Estimated by a model fitted to DFT

Ba(110) on RhSi(110) (FeSi structure) by ML-estimated r2SCAN+rVV10 (remark: this method has passed no lab check, and failed one on pairs that react) -> W_sep 2.07 J m-2
YB₂(101̄1) [P6/mmm]/Rb₂SnCl₆(110) [Fm3̄m] junction by ML-estimated r2SCAN+rVV10 (remark: this method failed a lab check: work of separation) -> W_sep 1.55 J m-2
VH₂(110) [Fm3̄m]/VIr₃(100) [Pm3̄m] junction by ML-estimated r2SCAN+rVV10 -> W_sep 4.32 J m-2
ThIr₅(112̄1) [P6/mmm]/CdCN₂(011̄2) [R3̄m] junction by ML-estimated r2SCAN+rVV10 (remark: this method failed a lab check: work of separation) -> W_sep 1.61 J m-2
HfMo₂(111) [Fd3̄m]/Ti(101̄0) [P6₃/mmc] junction by ML-estimated r2SCAN+rVV10 -> W_sep 5.35 J m-2
Fe(111) [Im3̄m]/TmTl(111) [Pm3̄m] junction by ML-estimated r2SCAN+rVV10 -> W_sep 3.02 J m-2
Pt₅Se₄(001) [P2₁/c]/RbNdSe₂(101̄4) [R3̄m] junction by ML-estimated r2SCAN+rVV10 (remark: this method failed a lab check: work of separation) -> W_sep 0.71 J m-2
Mo(111) [Im3̄m]/C(111) [Fd3̄m] junction by ML-estimated r2SCAN+rVV10 (remark: this method failed a lab check: work of separation) -> W_sep 5.65 J m-2
CuZn(110)/Ti-terminated TiB₂(0001) (aluminium diboride structure) interface by ML-estimated r2SCAN+rVV10 (remark: this method has passed no lab check, and failed one on pairs that react) -> W_sep 4.1 J m-2
Na(100) [Im3̄m]/AlInP₂(112) [P4̄m2] [zincblende (110)] junction by ML-estimated r2SCAN+rVV10 (remark: this method failed a lab check: work of separation) -> W_sep 1.02 J m-2
ScNi₂(111) [Fd3̄m]/PaAs(100) [Fm3̄m] junction by ML-estimated r2SCAN+rVV10 -> W_sep 3.22 J m-2
I4/mmm Bi2O2Te(103) on Cmc21 Sr2Nb2O7(010) by ML-estimated r2SCAN+rVV10 -> W_sep 0.55 J m-2